Surrogate-model predictions

compound  space group  case  theory  remark  result
zinc-blende ZnTe  -  Si-on-Zn substitution and the Cl-on-Te substitution on neighbouring sites  ML-predicted HSE06  shallow levels aren't counted  +3/+1 ionization level above the VBM 0.51 eV
fcc Al  -  Br on Al moving with a neighbouring V_Al  ML-estimated r2SCAN  -  diffusion barrier 0.91 eV
TaC  -  Pt_C + V_C complex, rock-salt  surrogate r2SCAN  -  migration barrier 4.18 eV
orthorhombic Si2N2O  -  hafnium atom occupying a silicon site next to nitrogen at a silicon site  ML-estimated HSE06  -  binding energy in the neutral charge state 0.89 eV
α-quartz SiO2  -  nearest-neighbor pair of Nb in place of one Si atom and Hf at a Si site  surrogate HSE06  shallow levels aren't counted  +1/0 thermodynamic level (from VBM) 4.46 eV
wurtzite ZnO  -  +2 state of the interstitial Mo atom  ML-estimated HSE06  -  migration barrier 1.3 eV
4H-SiC  -  vacancy on the Si site beside substitutional In on the Si sublattice  ML-estimated HSE06  -  charge-neutral pair binding energy 0.83 eV
Hf0.5Zr0.5O2 in hafnia's polar orthorhombic form, with Hf and Zr in alternate (001) planes  -  Ga_Hf-S_O pair  estimated HSE06  -  defect-pair binding energy for Ga_Hf(-1) + S_O(0) → Ga_Hf–S_O(-1) 1.15 eV
θ-Al2O3  -  nearest-neighbour configuration of the Cr_i defect and the Sn-on-Al substitution  ML-HSE06  shallow levels aren't counted  position of the +3/+2 level above the VBM 1.94 eV
C  -  diffusing Te interstitials in charge state 0, diamond-cubic  surrogate r2SCAN  -  hopping barrier for long-range diffusion 5.93 eV
wurtzite GaN  P63mc  C on Ga's site next to interstitial Li  ML-HSE06  shallow levels aren't counted  location of ε(+2/+1) above the valence band edge 2.86 eV
w-AlN  -  nearest-neighbor pair of a Mo_Al substitution and substitutional Fe on the Al sublattice  ML-predicted HSE06  shallow levels aren't counted  transition level for +2/+1 relative to the VBM 1.9 eV
β-Si3N4  -  Sn on Si's site next to a vacancy of N  ML-HSE06  shallow levels aren't counted  transition level above valence band (0/-1) 2.73 eV
rutile SnO2  -  Al_Sn-Be_Sn pair  ML-predicted HSE06  shallow levels aren't counted  0/-1 level below the conduction band minimum 1.67 eV
bixbyite In2O3  -  selenium replacing an oxygen atom paired with the oxygen vacancy  ML-estimated HSE06  -  binding energy (Fermi level at the conduction band's bottom) 0.52 eV
quartz-type GeO2  -  Lu substituting for Ge and Y occupying one Ge site side by side  surrogate HSE06  -  neutral complex dissociation energy 1.2 eV